The following values are all machine-learning estimates of the named functional's results, rather than calculations or measurements. Some random noise has been added.

Next is a Zn–Ca defect pair (Zn(i)–Ca(Zr)) in monoclinic ZrO2, where ML-DFT-HSE06 puts the binding energy (positive if they attract) (between neutral defects) at 5.5 eV.
Going by ML-DFT-HSE06, the pairing energy (neutral defects, > 0 is attractive) for P(O)-Fᵢ in rutile (TiO₂) should be about 3.42 eV.
Here the relaxed separation energy per unit area for the Os(0001)/VB(111) (CrB structure) junction incorporating an amount of sulfur equivalent to 1/3 ML (remark: this method has passed no lab check, and failed one on pairs that react) is given by ML-r²SCAN+rVV10 as about 2.07 J/m^2.
In the ML-DFT-HSE06 description of the Sb-Au pair (Sb_O–Au_i) in α-quartz germanium(IV) oxide (P3_121), the binding energy (positive if they attract) (between neutral defects) is about 0.7 eV.
Checked the ML-DFT-HSE06 binding energy (neutral defects, energy released on pairing) for the Sb-Sc pair (Sb_As–Sc_i) in cubic BAs and got 0.58 eV.
Property: relaxed work of separation (impurity left on the energetically preferred surface); system: an overlayer of K(110) on B-ended Ta2B(001) (CuAl2 structure) with 10.5 atoms of nitrogen per square nanometre at the buried interface (remark: not checked against measurements); ML-DFT-r2SCAN value: 1.4 J/m^2.
The ML-DFT-HSE06 value of the binding energy (energy cost of separating the pair) for neutral defects for a Sr–Sc defect pair (Sr_Si–Sc_i) in Si-I is about 2.77 eV.
Entry for the S-Hf pair (S_Ge–Hf_i) in diamond-cubic germanium: ML-DFT-HSE06 binding energy Eb for neutral defects (energy cost of separating the pair) = about 1.9 eV.
In the case of N on O's site next to interstitial Mn in monoclinic ZrO2 (P21/c), the pair binding energy for neutral pair from neutral constituents (positive = bound) from ML-DFT-HSE06 is 3.8 eV.
Going by ML-DFT-HSE06, the binding energy of the complex (positive means attraction) for neutral defects for a zirconium–titanium defect pair (Zr_i–Ti_i) in 2H-WSe2 should be 1.3 eV.
The ML-DFT-HSE06 value of the binding energy of the added interstitial for a vacancy with one Zn on neighbouring lattice sites in Ge with an extra tungsten atom between lattice sites attached (remark: all defects neutral) is 2.7 eV.
In this work, the interfacial segregation energy for interstitial niobium at the interface between LaGe and Si(111) (remark: an idealized interface) at the ML-DFT-r2SCAN level is -1.56 eV.
We consider the dopant-decorated vacancy BiZn3V in diamond cubic Si (Fd-3m), for which the ML-DFT-HSE06 total association energy (energy released when the vacancy and all dopants come together, all species neutral) is 7.6 eV.
In the ML-DFT-HSE06 description of a tantalum–carbon defect pair (TaGa–CSb) in GaSb-I, the binding energy (positive if they attract) (between neutral defects) is 1.3 eV.
We report the ML-DFT-r2SCAN solute segregation energy (energy with the dopant at its preferred interface site less that with it in the semiconductor) for the TiCu2Al (relaxed from COD 1541231)/Si(110) heterointerface hosting one tellurium atom in place of a host Si atom (remark: an idealized interface) as -1.7 eV.
For the W_i-Se_Si complex in diamond cubic silicon (Fd-3m, cubic), the complex binding energy for neutral pair from neutral constituents (energy released on pairing) at the ML-DFT-HSE06 level of theory is 0.6 eV.
The ML-DFT-HSE06 value of the incremental binding energy (separate cluster and interstitial minus the combined complex, all neutral) for the vacancy-centred Zn2V cluster in Si with interstitial carbon attached is about 4.1 eV.
